Machine-learning estimates, not calculations

Formula, Method, Remark, Result
SrSn(111) on Zr(10-10), ML-r2SCAN+rVV10, -, work of separation per unit area 1.9 J/m^2
TaSi2(0001) on BaSiF6(11-20), ML-r2SCAN+rVV10, this method failed a lab check: work of separation, work of separation per unit area 0.6 J/m^2
MgB2(10-10) on hexagonal GaN(11-20), ML-r2SCAN+rVV10, this method failed a lab check: work of separation, work of separation per unit area 2.5 J/m^2
Fddd TiGe2(010) on F-43m AlSb(100), ML-r2SCAN+rVV10, this method failed a lab check: work of separation, work of separation per unit area 1.4 J/m^2
Ti3AlN(111) on ε-GaSe(0001), ML-r2SCAN+rVV10, this method failed a lab check: work of separation, work of separation per unit area 1.1 J/m^2
Cmcm BaPd(111) on P-3m1 MgBr2(0001), ML-r2SCAN+rVV10, this method failed a lab check: work of separation, work of separation per unit area 0.3 J/m^2
LuPd(100) on NbAs(101), ML-r2SCAN+rVV10, -, work of separation per unit area 3.4 J/m^2
Fm-3m Cu(110) on Pnnm CuSe2(001), ML-r2SCAN+rVV10, -, work of separation per unit area 2.2 J/m^2
NbTe4(110) on Pd4Se(110), ML-r2SCAN+rVV10, -, work of separation per unit area 1.9 J/m^2
Ni5Ge3(110) on Nb3Te(100), ML-r2SCAN+rVV10, -, work of separation per unit area 3.7 J/m^2
Zr(0001) on a ZnTiO3(10−14) substrate, ML-r2SCAN+rVV10, this method failed a lab check: a work of adhesion's change between two substrates, interface separation energy 3.2 J/m^2
ZrN(100) on InGaN2(010) [wurtzite (10-10)], ML-r2SCAN+rVV10, this method failed a lab check: work of separation, work of separation per unit area 2.1 J/m^2